# ML estimates for real and hypothetical materials (not simulated directly)

ML-r2SCAN predicts that HfTiPt6 (space group P6_3/mmc) has a plasma frequency of 1.9 eV.
ML-r2SCAN+rVV10 gives In2TiTa2Se6 (space group C2/m) a plasma frequency of 2.1 eV.
ML-r2SCAN gives Sr3ZrAl8 (space group R3m) a plasma frequency of 3.6 eV.
ML-r2SCAN predicts that Sr2CuOsO6 (space group I4/m) has a plasma frequency of 1.6 eV.
ML-r2SCAN predicts that Ca3IrAg2 (space group Cmmm) has a plasma frequency of 4.4 eV.
ML-r2SCAN gives Zr9O2N4 (space group P-3c1) a Drude plasma frequency calculated with r2SCAN of 2.6 eV.
ML-r2SCAN predicts that SrHfZr2InAg (space group Amm2) has a plasma frequency of 2.5 eV.
ML-r2SCAN+rVV10 gives CuPb3Se2 (space group I4mm) a plasma frequency of 3.5 eV.
ML-r2SCAN predicts that Sr3CaCu (space group Cm) has a plasma frequency of 2.1 eV.
ML-r2SCAN gives La2CuAu3 (space group Fmmm) a plasma frequency of 4.4 eV.
ML-r2SCAN predicts that SiGe4Sb2Au (space group P-1) has a plasma frequency of 3.1 eV.
ML-r2SCAN predicts that InCrScS3 (space group Cmcm) has a plasma frequency of 1.8 eV.